Estimates for ideal, clean interfaces

formula & functional & remark & work of separation [J/m²] \\
\hline
Pnnm NiSb2(010) on Pm-3n Nb3Au(110) & ML-r²SCAN+rVV10 & - & 2.9 \\
cubic CdTe(110) covered by B2 ErMg(110) & ML-r²SCAN+rVV10 & this method failed a lab check: work of separation & 1.6 \\
rhombohedral MoS₂(0001) covered by cubic MgAl₂O₄(100) & ML-r²SCAN+rVV10 & - & 0.3 \\
cubic BaMoO₃(100) covered by tetragonal W₂B(001) & ML-r²SCAN+rVV10 & - & 5 \\
P6/mmm YCu5(11-21) on I-4 InPS4(100) & ML-r²SCAN+rVV10 & this method failed a lab check: work of separation & 1.7 \\
wolframite InNbO₄(010) covered by β-Ta₂N(10-10) & ML-r²SCAN+rVV10 & this method failed a lab check: work of separation & 3.2 \\
trigonal HfSe₂(0001) covered by tetragonal Ta₂Se(001) & ML-r²SCAN+rVV10 & this method failed a lab check: work of separation & 0.4 \\
hexagonal Na₃Sb(0001) covered by hexagonal SrPd₅(0001) & ML-r²SCAN+rVV10 & this method failed a lab check: work of separation & 2.1 \\
Im-3m W(110) on P6322 Ni3N(0001) & ML-r²SCAN+rVV10 & - & 5.6 \\
monoclinic GeS₂(001) covered by tetragonal TlInSe₂(100) & ML-r²SCAN+rVV10 & - & 0.2 \\
rhombohedral AgScO₂(0001) covered by bcc V(110) & ML-r²SCAN+rVV10 & this method failed a lab check: work of separation & 2.2 \\
tetragonal HfO₂(001) covered by orthorhombic MgTe₂O₅(001) & ML-r²SCAN+rVV10 & - & 0.5 \\
Fm-3m ThO2(111) on Cmce P(010) & ML-r²SCAN+rVV10 & - & 0.4 \\
tetragonal MoO₂(100) covered by tetragonal TiSb₂(101) & ML-r²SCAN+rVV10 & - & 1.2 \\
orthorhombic OsAs₂(101) covered by rock-salt NdS(100) & ML-r²SCAN+rVV10 & this method failed a lab check: work of separation & 1.9 \\
Sr(001)–ZnGa₂O₄(001) interface & ML-r²SCAN+rVV10 & this method failed a lab check: a work of adhesion's change between two substrates & 1.7 \\
tetragonal AgAlS₂(110) covered by bcc W(110) & ML-r²SCAN+rVV10 & this method failed a lab check: work of separation & 2.2 \\
cubic BaSnO₃(100) covered by cubic TaN(100) & ML-r²SCAN+rVV10 & this method failed a lab check: work of separation & 2.6 \\
α-Ti₃SiC₂(0001) covered by tetragonal Ta₂Ni(211) & ML-r²SCAN+rVV10 & - & 5.2 \\
I41/amd Sn(100) on I41md NbAs(101) & ML-r²SCAN+rVV10 & - & 1.8 \\
monoclinic ZrTe₃(001) covered by β-Mo₂N(001) & ML-r²SCAN+rVV10 & - & 1.6 \\
B2 PrMg(100) covered by bcc Mo(111) & ML-r²SCAN+rVV10 & - & 3.3 \\
body-centered tetragonal In(110) covered by orthorhombic VB(111) & ML-r²SCAN+rVV10 & - & 2.1 \\
marcasite-type CuSe₂(001) covered by trigonal Sc₂C(01-11) & ML-r²SCAN+rVV10 & - & 3.1 \\
orthorhombic AlGaN₂(010) [wurtzite (10-10)] covered by ilmenite-type CaSnO₃(01-12) & ML-r²SCAN+rVV10 & - & 1.3 \\
orthorhombic GeF₂(101) covered by orthorhombic Al₄CO₄(110) & ML-r²SCAN+rVV10 & - & 1.2 \\
hexagonal SrIn₂P₂(0001) covered by tetragonal Bi₂O₂Te(112) & ML-r²SCAN+rVV10 & - & 1.1 \\
cubic Ge(110) covered by hexagonal TlInS₂(0001) & ML-r²SCAN+rVV10 & - & 0.6 \\
scheelite-type ZrGeO₄(001) covered by tetragonal Nb₅Se₄(110) & ML-r²SCAN+rVV10 & this method failed a lab check: work of separation & 0.9 \\
tetragonal PbClF(001) covered by monoclinic MoO₂(010) & ML-r²SCAN+rVV10 & this method failed a lab check: work of separation & 0.3 \\
Fe(110)–NbC(110) interface & ML-r²SCAN+rVV10 & this method has passed no lab check, and failed one on pairs that react & 4.5 \\
fcc Al(111) covered by C49 ZrSi₂(001) & ML-r²SCAN+rVV10 & - & 2.1 \\